Estimated by a model fitted to DFT

Within estimated HSE06, P_O-Ca_Hf in baddeleyite-type HfO2 is found to have an Eb (neutral pair from neutral constituents, positive if bound) of 4.13 eV.

Be on Al's site next to Si on Al's site in α-Al2O3 (space group R-3c) was studied in ML-estimated HSE06, where its Eb (Fermi level at the conduction band minimum, positive if bound) equals -0.57 eV.

Within ML-estimated HSE06, Be on Zr's site next to interstitial O in monoclinic ZrO2 (space group P21/c) (remark: shallow levels aren't counted) is found to have a (-4/-2) thermodynamic transition level above the valence band edge of 2.97 eV.

Within surrogate r²SCAN, Si-vacancy-assisted migration of Si-site Mn in SiC (space group F-43m) (3C, q=0) is found to have a migration barrier of 4.8 eV.